These calculated values have been blurred a little, so none is exact.

Approximate HSE06 predicts the binding energy (positive if they attract) (Fermi level at the valence band's top) for the V_Te–Cl_Te center in ZnTe (F-43m) (remark: v_Te can rearrange into a lower defect) to be about -0.3 eV.
For the binding energy (positive if they attract) (Sc_Hf(+1) + Y_Zr(+1) → Sc_Hf–Y_Zr(+2)) of the Y_Zr–Sc_Hf center in ordered Hf0.5Zr0.5O2 (Pc, an ordered alloy) (remark: the host may rearrange around Sc_Hf–Y_Zr(+2); the host may rearrange around Sc_Hf(+1); the host may rearrange around Y_Zr(+1)), approximate r2SCAN yields about 0.48 eV.
What does approximate r2SCAN give for the upper bound on the migration barrier (in all three dimensions) of migration of the Be_Ga–V_Ga pair in GaN (P63mc, wurtzite, -4 charge state) (remark: The guest and the vacancy have formal charges of one sign, so they may repel, and be kept together only by the definition)? 2.92 eV.
Method: approximate HSE06; property: binding energy (positive if they attract) (between neutral defects); structure: the Mg_C–Mg_C center in cubic diamond (C); value: about 2.68 eV.
Checked the approximate r2SCAN transition level above valence band (+1/-1) for the O_i–C_Al center in α-Al2O3 (R-3c) and got 2.44 eV.
Next is the C_N–B_Si center in β-Si3N4 (P63/m), where approximate PBE0 puts the transition level above valence band (+2/+1) at about 0.22 eV.
As for the P_C–O_C center in 4H-SiC, the lowest energy found relative to the nearest pair (charge +3, 4.35 Å apart) with approximate r2SCAN comes out at about -0.20 eV.
With the approximate HSE06 functional, the metastable transition level below conduction band (0/-1) for the Hf_Zr–Ca_Zr center in monoclinic ZrO2 (remark: the host may rearrange around Ca_Zr–Hf_Zr(0)) works out to 3.5 eV.
With exchange and correlation described by approximate r2SCAN, the upper bound on the migration barrier (in all three dimensions) for Ag migration by the vacancy mechanism in Ti (P63/mmc, hcp, on Ti's site, paired with a vacancy of Ti) is about 0.81 eV.
Estimated binding energy (positive if they attract) (Sn_Si(0) + v_O(+2) → Sn_Si–v_O(+2)) for the V_O–Sn_Si center in α-quartz SiO2 (P3221) (remark: Sn_Si–v_O(+2) may not be converged) (approximate r2SCAN): about 1.15 eV.
Note that the approximate HSE06 metastable transition level below conduction band (0/-1) for C on Si's site next to C on Si's site in beta-Si3N4 (P63/m) is 2.6 eV.
